Estimates, from a fitted model

Columns: ML-estimated Debye temperature Θ_D [kelvins]; ML-estimated bulk modulus [GPa]; ML-estimated formation energy [eV/atom]
SmCr: 189, 52, 0.08
PrMn2: 226, 61, -0.04
Y11Mg9Pt4: 246, 62, -0.60
Sr2CrZn2As2O2: 262, 67, -1.54
ErAl2Yb5: 162, 33.3, -0.27
TaTi3N4: 664, 305, -1.68
Ta4Ni3Te16: 166, 40.1, -0.33
Rb2MgO2: 275, 45.1, -1.97
EuIn4As12: 217, 48.5, -0.30
La2InIr2: 194, 95, -0.71
MgNiH: 466, 90, -0.21
Ba0.92Na0.08P2Rh2: 292, 83, -1.01
AgSe2: 186, 56, -0.08
tetragonal Ba1.52Ca0.48SnO4 (I4/mmm): 422, 125, -2.77
orthorhombic MnFe2Se3 (Pnma): 200, 32.4, -0.50
CuAg2O2: 196, 95, -0.41
SmCuGe: 310, 87, -0.70
Sr2FeRuO6: 433, 153, -2.26
C0.2N0.8: 281, 10.7, 0.64
ZrAs1.422H0.158Se0.39: 329, 111, -1.04
Ho4CoB14: 670, 184, -0.62
Pr0.98Mn0.0486Sb0.7614Te1.21: 213, 60, -1.33
TmOI0.05Br0.95: 225, 45.1, -3.26
tetragonal BaCu2P2 (I4/mmm): 309, 65, -0.66
NaFeP: 377, 56, -0.54
AsNO: 344, 39.4, -0.47
Re0.94Mo0.06C (Fm-3m): 549, 408, -0.06
Y2SnN: 357, 97, -1.39
Dy11Pd4Pb9: 192, 72, -0.79
Zr2CuC: 357, 134, -0.60
Zr4Cu3Ni5: 330, 142, -0.36
cubic Y8Ni5 (I-43m): 216, 59, -0.35